Estimated by a model fitted to DFT

Calculations on a Lu–Ga defect pair (Lu_Ga–Ga_Sb) in gallium antimonide (GaSb) with estimated HSE06 (remark: shallow levels aren't counted) yield a transition level above valence band (-1/-2) of 0.35 eV. With ML-estimated HSE06, we obtain for a Cr–Co defect pair (Crᵢ–Coᵢ) in monoclinic gallia (remark: shallow levels aren't counted) a transition level above valence band (+5/+4) of 1.03 eV. Calculations on Lu on Hf's site next to interstitial Co in monoclinic HfO2 (P21/c) with estimated HSE06 (remark: shallow levels aren't counted) yield a transition level above valence band (0/-1) of 4.31 eV. Calculations on a Ni–vacancy defect pair (Niᵢ–V_C) in diamond (carbon) with surrogate HSE06 (remark: shallow levels aren't counted) yield a transition level above valence band (0/-1) of 2.6 eV. Calculations on a Si–F defect pair (Si_Be–F_O) in wurtzite beryllia (P6₃mc) with estimated HSE06 (remark: shallow levels aren't counted) yield a transition level above valence band (-1/-3) of 8.52 eV. With ML-predicted HSE06, we obtain for a C–Ba defect pair (C_Al–Ba_Al) in θ-aluminium oxide (remark: shallow levels aren't counted) a transition level above valence band (0/-1) of 5.13 eV. With surrogate HSE06, we obtain for a La–Ca defect pair (La_B–Ca_B) in cubic boron arsenide (remark: shallow levels aren't counted) a transition level above valence band (+1/0) of 0.5 eV. Calculations on interstitial Li next to interstitial Na in diamond-cubic Ge (Fd-3m) with surrogate HSE06 (remark: shallow levels aren't counted) yield a transition level above valence band (+2/0) of 0.62 eV. With ML-predicted HSE06, we obtain for a Li–As defect pair (Li_Ga–As_Ga) in gallium(III) nitride (GaN) (remark: shallow levels aren't counted) a transition level above valence band (+1/0) of 0.47 eV. With ML-HSE06, we obtain for a H–Ge defect pair (Hᵢ–Ge_W) in 2H-tungsten diselenide (remark: shallow levels aren't counted) a transition level above valence band (0/-1) of 0.19 eV. Calculations on a W–Sc defect pair (W_Si–Sc_Si) in 4H-silicon carbide with ML-predicted HSE06 (remark: shallow levels aren't counted) yield a transition level above valence band (0/-1) of 2.46 eV. Calculations on a K–Cu defect pair (Kᵢ–Cuᵢ) in silicon (Si) with ML-HSE06 (remark: shallow levels aren't counted) yield a transition level above valence band (+2/+1) of 0.64 eV. With ML-estimated HSE06, we obtain for a N–F defect pair (Nᵢ–F_O) in α-quartz germanium oxide (remark: shallow levels aren't counted) a transition level above valence band (0/-1) of 4.11 eV. Calculations on a Cu–vacancy defect pair (Cuᵢ–V_S) in tungstenite (tungsten disulphide) (P6₃/mmc) with ML-predicted HSE06 (remark: shallow levels aren't counted) yield a transition level above valence band (+1/0) of 0.37 eV. Calculations on a Mn–Sr defect pair (Mnᵢ–Sr_Ti) in anatase (titania) with surrogate HSE06 (remark: shallow levels aren't counted) yield a transition level above valence band (0/-1) of 3.02 eV. Calculations on a B–Ag defect pair (B_Zr–Ag_Hf) in ordered Hf₀.₅Zr₀.₅O₂ (Pc) (ordered alloy structure) with ML-predicted HSE06 (remark: shallow levels aren't counted) yield a transition level above valence band (-1/-2) of 1.43 eV.